Rough figures, taken from calculations and perturbed at random.

For reference, the approximate r2SCAN meta-GGA segregation energy (from the interior of Si0.75Ge0.25) for Bi in place of Ge or Si at the interface of Si0.75Ge0.25 on Si(110) (1.19×10¹⁴ per cm²) (remark: the alloy is an ordered stand-in) is 0.00 eV.
Q: What is the approximate r2SCAN+rVV10 with HSE06 band edges electron barrier from the lower sheet into the upper for HfSeS/MoSSe bilayer? A: about -0.87 eV.
Evaluating the electron barrier from the first layer into the second for Hg0.5625Cd0.4375S/Hg0.25Mg0.75Se on InP(001) with approximate HSE06 with spin–orbit coupling gives about 1.10 eV.
System: the junction between the In₀.₅Al₀.₅As layer and the underlying (001)-oriented InP; functional: approximate r2SCAN meta-GGA; valence band offset (In0.5Al0.5As less InP): about 0.12 eV.
For the F–Hf complex (FO–HfY) in cubic yttria (Ia3̄), the lowest energy found relative to the nearest pair (charge +2, 4.22 Å apart) at the approximate r2SCAN meta-GGA level of theory is about -0.2 eV.
Going by approximate r2SCAN meta-GGA, the segregation energy at the deepest site for the W host with Ru solute at T = 700 K should be about -1.7 eV.
When Bi₂O₂Se(103) on a Ba₂BiSbO₆(112̄0) substrate is treated with approximate r2SCAN+rVV10, the work of separation is about 0.32 J/m².
In the approximate r2SCAN meta-GGA description of crystalline MoVN2 on amorphous Al2O3 with 4.5 O/nm² between them (remark: a learned potential made the glass), the unrelaxed work of separation is 3.0 J/m².
The metastable transition level above valence band (+7/+6) for the C–Ta complex (CO–TaHf) in ordered Hf₀.₅Zr₀.₅O₂ (Pc, long-range-ordered alloy) (remark: the host may rearrange around C_O–Ta_Hf(+7); C_O–Ta_Hf(+7) may not be converged), according to approximate r2SCAN meta-GGA, is 1.71 eV.
If approximate r2SCAN meta-GGA is used for the Ba–C complex (BaHf–CO) in baddeleyite-type hafnia (remark: Ba_Hf–C_O(-2) has rearranged away from the named sites; the host may rearrange around Ba_Hf–C_O(-2)), the resulting binding energy (positive if they attract) (Ba_Hf(-2) + C_O(0) → Ba_Hf–C_O(-2)) is about 1.9 eV.
The approximate r2SCAN meta-GGA functional places the energy relative to the main interface site (in place of Al, in the interior of Al0.5Ga0.5As) for the Si-for-Al or Si-for-Ga substitution at the heterointerface of Al₀.₅Ga₀.₅As on (001)-oriented GaAs (1.56×10¹⁴ atoms/cm²) at about 0.0 eV.
The predicted valence band offset (InAs less GaSb) for the junction between the InAs layer and the underlying (001)-oriented GaSb, using approximate r2SCAN meta-GGA, is about -0.2 eV.
For the Zr–vacancy complex (ZrHf–VHf) in m-hafnia (remark: the host may rearrange around Zr_Hf–v_Hf(-1); the host may rearrange around v_Hf(-1)), the binding energy (positive if they attract) (Zr_Hf(0) + v_Hf(-1) → Zr_Hf–v_Hf(-1)) expected from approximate HSE06 hybrid DFT is about 0.1 eV.
The approximate r2SCAN (Ansatz, on VASP's structure, k points: 3) prediction for the segregation energy from the bulk of substitutional As on Si site 7 (2 Ti and 4 Si neighbours) in plane 2 of the a-Ti₀.₅₀Si₀.₅₀/Si contact (wide sample 1) is about -0.69 eV.
Checked the approximate r2SCAN meta-GGA segregation energy (from the interior of Si0.75Ge0.25) for the Si-on-Si₀.₇₅Ge₀.₂₅(001) heterojunction with Bi incorporated on an interfacial Ge or Si lattice site (0.83×10¹⁴ atoms/cm²) (remark: the alloy is an ordered stand-in) and got 0.09 eV.
The approximate dielectric-dependent hybrid with spin–orbit coupling value of the hole barrier from the first layer into the second for the Ba₀.₅Sr₀.₅Hf₀.₂₅Sn₀.₇₅O₃–BaZrO₃ heterointerface, (001) orientation, at the in-plane lattice constant of Ba₀.₅Sr₀.₅Hf₀.₂₅Sn₀.₇₅O₃ is -0.43 eV.
The migration barrier (in all three dimensions) that approximate r2SCAN meta-GGA assigns to Hᵢ migration in boron nitride (F4̄3m, zinc-blende, singly negative) is about 1.47 eV.
